- Sr₃Zn₆Pt₂₁Au₂F₂ in C2/c, monoclinic: ML-r2SCAN width of the widest forbidden frequency range between phonon bands 19 cm-1
- CrV₂Se₆ in C2/m, monoclinic: ML-r2SCAN+rVV10 width of the widest forbidden frequency range between phonon bands 7 cm-1
- Hf₂Mn₁₅Ru₃Au₂ in Cmmm, orthorhombic: ML-r2SCAN width of the widest forbidden frequency range between phonon bands 0 cm-1
- AsNF₂ in Cmc2₁, orthorhombic: ML-r2SCAN+rVV10 width of the widest forbidden frequency range between phonon bands 356 cm-1
- LaMgSbSe in P4/nmm, tetragonal: ML-r2SCAN width of the widest forbidden frequency range between phonon bands 13 cm-1
- MoMg in P4/mmm, tetragonal: ML-r2SCAN width of the widest forbidden frequency range between phonon bands 9 cm-1
- NaVO₂ in Pmn2₁, orthorhombic: ML-r2SCAN+U width of the widest forbidden frequency range between phonon bands 7 cm-1
- SrMo₃P₂O₁₅ in Cmm2, orthorhombic: ML-r2SCAN width of the widest forbidden frequency range between phonon bands 132 cm-1